Estimates for ideal, clean interfaces

| Crystal | Functional | Remark | Result |
|---|---|---|---|
| hexagonal Ti2AlC(0001) on top of orthorhombic ZrGe2(010) | estimated r2SCAN+rVV10 | - | ideal work of separation (W_sep) 4.9 J m⁻² |
| hexagonal AlTi4N3(0001) on top of rhombohedral NaInS2(10-14) | estimated r2SCAN+rVV10 | this method failed a lab check: work of separation | ideal work of separation (W_sep) 2.9 J m⁻² |
| Pb(111) on a N-terminated TaN(0001) (tungsten carbide structure) substrate | estimated r2SCAN+rVV10 | this method has passed no lab check, and failed one on pairs that react | separation work 1.6 J m⁻² |
| cubic Ca(111) on top of cubic Ba2MgWO6(111) | estimated r2SCAN+rVV10 | this method failed a lab check: work of separation | ideal work of separation (W_sep) 1.8 J m⁻² |
| tetragonal Nb3Si2(110) on top of tetragonal BaTiO3(110) | estimated r2SCAN+rVV10 | this method failed a lab check: work of separation | ideal work of separation (W_sep) 2.1 J m⁻² |
| tetragonal Hf5Te4(110) on top of tetragonal Ta2Se(001) | estimated r2SCAN+rVV10 | - | ideal work of separation (W_sep) 0.6 J m⁻² |
| hexagonal SrPd5(10-10) on top of cubic HfN(100) | estimated r2SCAN+rVV10 | - | ideal work of separation (W_sep) 3.4 J m⁻² |
| hexagonal Pt2B(0001) on top of rhombohedral SbI3(01-12) | estimated r2SCAN+rVV10 | this method failed a lab check: work of separation | ideal work of separation (W_sep) 1.1 J m⁻² |